| crystal | symmetry | theory | result |
|---|---|---|---|
| NaCdSbS3 | C2/c | ML-r²SCAN+rVV10 | predicted least direct gap 2.14 eV |
| U(PO4)I | Cmcm | ML-r²SCAN+U and HSE06 | electronic polarisability 15.2 Å³ per formula unit |